However they are worded, all statements below give machine-learned estimates of the named method's results, not calculations or measurements. Some random noise has been added.

Here the interface segregation energy for the WC/Si(111) interface with niobium at an interstitial site (remark: an idealized interface) is given by ML-predicted r2SCAN meta-GGA as about -3.1 eV.
Based on ML-predicted r2SCAN meta-GGA, the interface segregation energy (lowest-energy interface site minus semiconductor bulk site) for the Bi_Ge substitutional defect at the interface of VGe2 on Ge(110) (remark: an idealized interface) is estimated at -1.3 eV.
The ML-predicted r2SCAN meta-GGA prediction for the dopant segregation energy (positive if the dopant prefers the semiconductor interior to every interface site) of the TaYO4/Si(001) interface with interstitial nickel (remark: an idealized interface; a learned potential made the glass) is 0.08 eV.
We consider the B_i defect where ErLaO3 meets Si(001) (remark: an idealized interface; a learned potential made the glass), for which the ML-predicted r2SCAN meta-GGA energy of segregation (dopant at the optimal interface site minus dopant in the semiconductor) is about -6.3 eV.
Going by ML-predicted r2SCAN meta-GGA, the interfacial segregation energy for an interstitial zinc atom at the interface between Nb3Ir and Si(111) (remark: an idealized interface) should be -1.95 eV.
For a system consisting of Cr on SiGe(001) with a substitutional beryllium atom at the interface (remark: an idealized interface), the ML-predicted r2SCAN meta-GGA interface segregation energy (lowest-energy interface site minus semiconductor bulk site) is -0.61 eV.
ML-predicted r2SCAN meta-GGA | an extra nitrogen atom between lattice sites in the interfacial region of Pt3Sn/Si(001) (remark: an idealized interface) | interfacial segregation energy (energy at the preferred interface site, taking the semiconductor interior as zero) | -2.5 eV
Based on ML-predicted r2SCAN meta-GGA, the segregation energy (dopant energy at the best interface site minus that inside the semiconductor) for the LaSe/SiGe(001) heterointerface hosting one nitrogen atom in an interstitial position (remark: an idealized interface) is estimated at -2.2 eV.
For the sulfur interstitial at the interface of NiGe on Si(110) (remark: an idealized interface), the minimum segregation energy (interface minus semiconductor interior, at the most favourable site) expected from ML-predicted r2SCAN meta-GGA is -1.19 eV.
